Machine-learning estimates, not calculations

| Compound | System | Functional | Remark | Result |
|---|---|---|---|---|
| crystalline InGaZnO4, with Ga and Zn ordered in rows | nearest-neighbour configuration of Sn at a site normally held by Ga and a single Cd atom replacing In | surrogate HSE06 | shallow levels aren't counted | ε(+1/0) measured down from the conduction band edge 2.71 eV |
| cubic GaAs | complex of antimony on the gallium site and tungsten at a gallium site | surrogate HSE06 | - | E_B (neutral) 0.71 eV |